Estimates, from a fitted model

For each compound: ML-estimated ε_0; ML-estimated high-frequency dielectric constant
CaAl1.2Ga0.8SiH4O8 is 8.5, 2.8
Hf2AuF11 is 5.6, 2.2
Br0.5Cl0.5 is 4.03, 4.3
Bi2In3Dy3Se12 is 33.0, 10
Y2PrO4I is 14.3, 4.3
NbCu2Br6 is 7.2, 5.0
ZnTlF3 (space group Pm-3m) is 17.3, 3.0
HoMg2SbO6 is 13.0, 3.4